Surrogate-model predictions for known or invented materials (not simulated directly)

crystal & space group & functional & remark & result \\
\hline
Ag2BiAlS4 & I-4 & ML-r2SCAN+rVV10 & - & predicted Eg 1.4 eV \\
Dy/ZnO(10-10) & - & ML-r2SCAN with HSE06 band edges & this method failed a lab check; 4f levels left out & ΦBn -0.1 eV \\